ML-r2SCAN predicts that hexagonal Y2InN (P63/mmc) has a universal anisotropy index of 0.072.
ML-r2SCAN gives monoclinic Hg2Sb2O7 (mercury pyroantimonate) (C2/c) a density of 8.61 g/cm³.
ML-r2SCAN gives LaTiTaN3 (P21/m) a sunlight absorbed by an opaque piece of 57.3 %.
ML-r²SCAN+rVV10 shifted to the HSE06 gap gives orthorhombic Ba2LaInTe5 (Cmc21) a direct absorption at 589 nm of 5.6 per μm.